Estimated by a model fitted to DFT

With ML-predicted r²SCAN+rVV10, we obtain for cubic TaN(100) with a β-W(100) overlayer an ideal work of separation of 4 J/m^2.
Calculations on C15 YRh₂(110) with a hcp Lu(0001) overlayer with ML-predicted r²SCAN+rVV10 yield an ideal work of separation of 4.1 J/m^2.
With ML-predicted r²SCAN+rVV10, we obtain for Fm-3m Fe3Al(110) on I-43d Y2C3(110) an ideal work of separation of 2.4 J/m^2.
With ML-predicted r²SCAN+rVV10, we obtain for tetragonal Zr₃Te(110) with a bcc Ta(110) overlayer an ideal work of separation of 3.9 J/m^2.